ML-r²SCAN predicts that CuGdO₃ [R3̄c] (absolute temperature 300 K) has a phononic thermal diffusivity of 0.95 mm²/s.